Estimates, from a fitted model

For each compound: ML-estimated band gap [eV]; ML-estimated modulus of elasticity [GPa]; ML-estimated point of fusion [K]
Cs4HgSe3.4Te0.6HO0.5 1.7 18.5 754
HfHo6Nd2Se12Te2 1.0 83 1772
AgPr2NbO6 3.0 131 1852
Cd2.8Mn0.2AsN0.91 0.39 86 1068
Ga4GeTe7 1.1 40.4 962
Cu0.735Ga0.1775Bi0.5325Ge0.285S2 1.3 61 1028
Lu(CuTe)3 0.28 62 1309
In0.91Ga0.09N 1.1 153 1626
NaOF2Cl 4.2 24.9 375
GaS0.6Se0.4 2.3 52 1209
Ni(BiTe2)2 0.03 49.8 926
Cr2CO4 2.8 162 1699
Sr0.48Zn0.52Se 2.6 65 1414
Eu3Cs2Se4 (space group Ibam) 2.2 38.5 1581
GaSb0.84As0.16 0.64 85 1009
TaHN2 2.2 186 1532
Ge0.08Hg0.92Te 0.30 37.5 815
Ba3Mg2Co6Te4O22 2.5 121 1600
Al0.85Ga0.15As0.75Sb0.25 1.7 95 1505
CsSrPS4 3.9 27.6 1180
HoPdSb 0.21 119 1783
SiCdAg2Se4 2.0 41.0 1115
Na2Cd(TeO3)2 3.9 54 1003
LiCa0.9Ba0.1N 2.2 98 1294